Estimated by a model fitted to DFT

ML-estimated HSE06 gives substitutional P on the Si sublattice paired with interstitial Cr in Si-I (remark: shallow levels aren't counted) a ε(+2/+1) above the valence band maximum of 0.57 eV.
ML-HSE06 predicts that the 1NN complex of Sb at a site normally held by Si with Li occupying one C site in 3C-SiC (remark: shallow levels aren't counted) has a +2/+1 ionization level above the VBM of 0.4 eV.
ML-HSE06 gives a Ba atom occupying a Ti site next to Mg at a Ti site in anatase TiO2 [I41/amd] (remark: shallow levels aren't counted) a E(-2/-3) − E_VBM of 1.96 eV.
surrogate HSE06 gives a complex of bromine substituting for fluorine and a Cu_i interstitial in fluorite CaF2 (remark: shallow levels aren't counted) a +2/+1 level relative to the VBM of 3.36 eV.
ML-estimated HSE06 predicts that Fe substituting for Zr paired with the K_i defect at nearest-neighbour distance in monoclinic ZrO2 (remark: shallow levels aren't counted) has an energy of the +2/+1 transition above the valence band top of 0.62 eV.
ML-predicted HSE06 predicts that the nearest-neighbour configuration of Sc occupying one Hf site and Si on the Hf sublattice in monoclinic HfO2 [P21/c] (remark: shallow levels aren't counted) has a transition level above valence band (0/-1) of 0.98 eV.
surrogate HSE06 predicts that the W_Al-Zr_Al complex in cubic AlAs (remark: shallow levels aren't counted) has a +2/+1 thermodynamic level (from VBM) of 1.11 eV.
estimated HSE06 predicts that Be substituting for Y in the first coordination shell of a single Cl atom replacing O in cubic Y2O3 (remark: shallow levels aren't counted) has a +2/0 level relative to the VBM of 1.01 eV.